# Approximate values from a learned model for materials that may not exist (not simulated directly)

ML-HSE06 + SOC run on AlP0.9375Sb0.0625/In0.125Ga0.875As0.8125P0.1875 on In0.5Ga0.5As(001) finished: estimated bandgap of the first layer = 1.27 eV
ML-r2SCAN + SOC run on CsCuBr2 (space group R-3m, #166) finished: Eg (r2SCAN+SOC) = 3.13 eV
ML-DFT (r2SCAN) run on Al2AsN (space group P-4m2) finished: sum of IR intensities = 3156 km/mol
ML-HSE06 + SOC run on InxGa1−xSb (x = 0.1875)/InAs0.4375P0.375Sb0.1875 heterojunction, strained to InAs (001) finished: estimated bandgap of the first layer = 0.443 eV
ML-DFT (r2SCAN) run on Nb5Pd4P4 (space group I4/m) finished: interband contribution to ε2 at 5 eV = 9.8
ML-DFT (r2SCAN) run on C2InSnO6 (space group Fm-3m) finished: CIE L* = 41.9
ML-DFT (r2SCAN) run on Hf5Sc (space group Amm2) finished: total density of states (TDOS) at EF = 0.63 per eV per atom
ML-r2SCAN+U run on Na3V(YO3)(PO4) (space group P21/m, #11) finished: Weiss temperature = 1 K